Estimates from a network trained on simulations for real and hypothetical materials (not calculations).

We ran ML-r²SCAN+rVV10 on a PtSe$_2$(0001) (P$\bar{3}$m1)/SrZn$_2$P$_2$(0001) (P$\bar{3}$m1) stack (remark: this method failed a lab check) and found that its work of separation (WoS) is 0.54 J/m^2.

We ran ML-r²SCAN+rVV10 on a NbIr(100) (P4/mmm)/InGaO$_3$(0001) (P6$_3$/mmc) stack (remark: this method failed a lab check) and found that its work of separation (WoS) is 2.96 J/m^2.